Estimated by a model fitted to DFT

| Formula | Space group | Case | Method | Result |
|---|---|---|---|---|
| baddeleyite-type HfO2 | - | Lu-for-Hf substitution complexed with a Na-for-Hf substitution | estimated HSE06 hybrid DFT | binding energy (positive if they attract) (Fermi level at mid-gap) -0.57 eV |
| quartz (SiO2) | No. 154 | P-for-Si substitution complexed with H in an interstitial position | ML-HSE06 hybrid DFT | binding energy (positive if they attract) (P_Si(+1) + H_i(-1) → P_Si–H_i(0)) 2.45 eV |
| diamond cubic Si | No. 227 | substitutional Al dopant complexed with vanadium in an interstitial position | estimated HSE06 hybrid DFT | binding energy (positive if they attract) (Fermi level at the conduction band's bottom) 0.55 eV |